# Estimates from a network trained on simulations

* Rb3Bi3US8 (space group R-3m): ML-HSE06 predicted band gap 2.47 eV
* Ti2ZrFe9 (space group R-3m), (21-31) surface: ML-r2SCAN surface energy 2.53 J/m2
* RbCu₄In₈ (space group I4/mmm), (110) surface plane: ML-r2SCAN adsorption energy of CO by r2SCAN -0.69 eV
* BeAl₃As₃Se (space group Pmn2₁): ML-HSEsol static dielectric constant 9.6
* Ag₃Cr₂TiSe₆ (space group C2/m): ML-r2SCAN+rVV10 bulk modulus 63 GPa
* NdOs₄B₄ (space group P4₂/nmc): ML-r2SCAN plasma frequency 2.53 eV
* Rh(111) on NbSi2(0001) (C40 structure): ML-r2SCAN+rVV10 (remark: this method failed a lab check) work of separation 5.44 J/m²
* AgZnAsO₄ (space group P1̄), aluminum incorporated on the zinc sublattice (AlZn), in the growth that favours it most: ML-r2SCAN with HSE06 band edges (remark: further charges may be stable) formation energy with Fermi level in mid gap 0.54 eV
* Sr3In2P4 (space group Pnnm): ML-r2SCAN+rVV10 mean electron effective mass 0.208 m_e
* Eu₂Y₆Ta₄Ga₂S₁₃ (space group P2₁/c): ML-r2SCAN+rVV10 shear modulus 51 GPa
* RaLa₄Ti₄O₁₅ (space group Amm2), La–Ti exchange defect, charge: 0: ML-r2SCAN energy to exchange two nearby atoms 3.11 eV
* K₂CuSb (space group Cmcm), nitrogen incorporated on the antimony sublattice (NSb): ML-HSE06 (remark: further charges may be stable) transition level above valence band (0/-1) 1.60 eV